Estimates from a network trained on simulations for real and hypothetical materials (not simulated directly).

ML-r²SCAN run on Mg12Cd4Se15 [I-43m] finished: electron effective mass = 0.234 m0
ML-r²SCAN+rVV10 run on rhombohedral yttrium trifluoride (YF3) [R-3] finished: electron effective mass = 1.76 m0
ML-r²SCAN+rVV10 run on monoclinic Rb3AlIn3As5 [C2/c] finished: electron effective mass = 0.164 m0
ML-r²SCAN run on SrTaF6 [R-3m] finished: electron effective mass = 9.4 m0
ML-r²SCAN+rVV10 run on monoclinic Ac4H14ClErO9 [C2/c] finished: electron effective mass = 0.90 m0
ML-r²SCAN+U run on hexagonal Cu3Ga2AlO6 [P6_3/mcm] finished: electron effective mass = 0.58 m0
ML-r²SCAN+U+rVV10 run on monoclinic C10H18MnN4O10 [C2/m] finished: electron effective mass = 6.1 m0
ML-r²SCAN+rVV10 run on trigonal KTlGa2Br8 [P-3] finished: electron effective mass = 0.70 m0
ML-r²SCAN run on monoclinic Ca3Hf4Pt2O15 [C2] finished: electron effective mass = 3.8 m0
ML-r²SCAN+rVV10 run on monoclinic AlGeSe [P2/m] finished: electron effective mass = 0.37 m0
ML-r²SCAN run on monoclinic RbBa2SiO4F [C2/m] finished: electron effective mass = 0.63 m0
ML-r²SCAN+rVV10 run on triclinic C10H13ClN3O3P [P-1] finished: electron effective mass = 8.7 m0
ML-r²SCAN+rVV10 run on monoclinic C8H8FNO [Cc] finished: electron effective mass = 5.1 m0
ML-r²SCAN run on triclinic HoRuO3 [P-1] finished: electron effective mass = 4.9 m0
ML-r²SCAN run on monoclinic WMoO6 [P2_1/c] finished: electron effective mass = 0.52 m0
ML-r²SCAN+U run on monoclinic Zn5Ni24RuO30 [C2/m] finished: electron effective mass = 0.42 m0
ML-r²SCAN run on monoclinic Lu2ZnPtO6 [C2/m] finished: electron effective mass = 1.73 m0
ML-r²SCAN+rVV10 run on Rb2LiInAs2 [Ibam] finished: electron effective mass = 0.178 m0
ML-r²SCAN+rVV10 run on monoclinic BiSc2O5 [Pc] finished: electron effective mass = 1.62 m0
ML-r²SCAN run on monoclinic Ba2RhNpS6 [C2/m] finished: electron effective mass = 2.31 m0
ML-r²SCAN+rVV10 run on hexagonal K6MgO4 [P6_3mc] finished: electron effective mass = 0.47 m0
ML-r²SCAN run on monoclinic SiBi3B3SO14 [P2_1/c] finished: electron effective mass = 1.28 m0
ML-r²SCAN run on monoclinic Na2GeO2S [C2/m] finished: electron effective mass = 0.41 m0
ML-r²SCAN+rVV10 run on monoclinic Ba6Bi2AsP [P2_1/c] finished: electron effective mass = 0.219 m0
ML-r²SCAN+rVV10 run on monoclinic mercuric peroxide (HgO2) [C2/m] finished: electron effective mass = 0.56 m0
ML-r²SCAN run on monoclinic SmTiO2N [Pc] finished: electron effective mass = 1.19 m0
ML-r²SCAN+U run on monoclinic SrLaMgSbO6 [Pc] finished: electron effective mass = 0.52 m0
ML-r²SCAN+U run on trigonal BaCaVF6 [P-31c] finished: electron effective mass = 0.58 m0
ML-r²SCAN run on orthorhombic LaAuS2 [Pnnm] finished: electron effective mass = 0.56 m0
ML-r²SCAN+U run on orthorhombic LaMn2V3CrO11 [Cmcm] finished: electron effective mass = 8.8 m0
ML-r²SCAN run on orthorhombic Ca2HfH8 [Imm2] finished: electron effective mass = 1.09 m0
ML-r²SCAN+rVV10 run on triclinic Ra4Ge2Te5Se3 [P1] finished: electron effective mass = 0.67 m0